Machine-learning estimates, not calculations

formula, space group, system, method, remark, result
GaInO4Zn, "P2/m, #10", "complex formed by a sulfur dopant on an oxygen site and an iron dopant on a gallium site (SO–FeGa), an ordered alloy", ML-predicted hybrid DFT (HSE06), -, binding energy of the complex (isolated defects minus complex) for (Fe_Ga-S_O)^{0} formed from Fe_Ga^{0} + S_O^{0} 0.15 eV
polar orthorhombic HfO2, -, "titanium hopping between interstitial positions, q = 0", ML-hybrid DFT (HSE06), -, migration barrier 2.03 eV
zinc-blende GaP, "F-43m, #216", complex formed by hydrogen at an interstitial site and a barium dopant on a gallium site (H_i–Ba_Ga), ML-hybrid DFT (HSE06), -, binding energy of the complex (isolated defects minus complex) for (Ba_Ga-H_i)^{0} formed from Ba_Ga^{-1} + H_i^{+1} 1.18 eV
zinc-blende SiGe, F-43m, "C on Ge's site next to interstitial K, an ordered alloy", estimated hybrid DFT (HSE06), -, binding energy of the complex (isolated defects minus complex) for Fermi energy at mid-gap 0.01 eV
zinc-blende SZn, -, "copper hopping between interstitial positions, q = 0", ML-predicted DFT (r2SCAN), -, migration barrier 0.41 eV
Ge-I, -, complex formed by vanadium at an interstitial site and lithium at an interstitial site, ML-estimated hybrid DFT (HSE06), -, binding energy of the complex (isolated defects minus complex) for (Li_i-vanadium_i)^{0} formed from Li_i^{+1} + vanadium_i^{0} + e⁻ 0.51 eV
bixbyite In2O3, Ia-3, Cl on O's site next to Se on O's site, estimated hybrid DFT (HSE06), -, binding energy of the complex (isolated defects minus complex) for Fermi level at the host's own trapped hole's level -1.71 eV
ordered ferroelectric Hf0.5Zr0.5O2, -, "gallium hopping between interstitial positions, q = -1", ML-estimated hybrid DFT (HSE06), -, migration barrier 1.13 eV
rutile O2Ti, -, "fluorine hopping between interstitial positions, q = +1", ML-predicted DFT (r2SCAN), -, migration barrier 1.51 eV
wurtzite AlN, "P63mc, #186", complex formed by a manganese dopant on an aluminum site and a boron dopant on an aluminum site (MnAl–BAl), ML-estimated hybrid DFT (HSE06), -, binding energy of the complex (isolated defects minus complex) for Fermi energy at mid-gap 0.2 eV
wurtzite GaN, P63mc, interstitial F next to interstitial Ga, ML-predicted hybrid DFT (HSE06), -, binding energy of the complex (isolated defects minus complex) for (F_i-Ga_i)^{0} formed from F_i^{-1} + Ga_i^{+1} 1.11 eV
monoclinic O2Zr, -, complex formed by vanadium at an interstitial site and hydrogen at an interstitial site, ML-estimated hybrid DFT (HSE06), -, binding energy of the complex (isolated defects minus complex) for (H_i-vanadium_i)^{+4} formed from H_i^{+1} + vanadium_i^{+3} -0.31 eV
fluorite-type CoSi2, -, vacancy-mediated arsenic diffusion on the silicon sublattice, ML-estimated DFT (r2SCAN), -, migration barrier 2 eV
zinc-blende SeZn, -, "vacancy-mediated scandium diffusion on the zinc sublattice, q = -1", ML-DFT (r2SCAN), -, migration barrier 1.5 eV
diamond cubic Si, Fd-3m, Ge on Si's site next to a vacancy of Si, surrogate hybrid DFT (HSE06), shallow levels aren't counted, (-1/0) level relative to the valence band maximum 0.71 eV
4H-CSi, -, complex formed by manganese at an interstitial site and fluorine at an interstitial site (Mn_i–F_i), surrogate hybrid DFT (HSE06), -, binding energy of the complex (isolated defects minus complex) for (F_i-Mn_i)^{0} formed from F_i^{-1} + Mn_i^{+1} 1.15 eV